ML-r²SCAN predicts that Ta2B on an InAlAs2(001) substrate has an interfacial energy σ of 1.30 J m⁻².
ML-r²SCAN predicts that Sc5Si3 on an InP(110) substrate has an interfacial energy σ of -0.76 J m⁻².
ML-r²SCAN gives Yb3Si5 on 3C-SiC(001) an interfacial energy σ of 2.03 J m⁻².
ML-r²SCAN gives NbC on ZnS(001) an interfacial energy σ of 0.37 J m⁻².